ML-r2SCAN+rVV10 predicts that Pm-3m NbO(100) on Im-3m Cs(110) (remark: this method failed a lab check) has a work of separation of 0.7 J/m².
ML-DFT-r2SCAN gives the (001) surface of SrTeSO6 (space group P21/c) a surface energy of 0.4 J/m2.